Machine-learning estimates, not calculations

1. Na(110) on LiF(110) (rock salt structure): ML-r2SCAN+rVV10 (remark: this method failed a lab check: a work of adhesion's change between two substrates) separation work 0.37 J/m2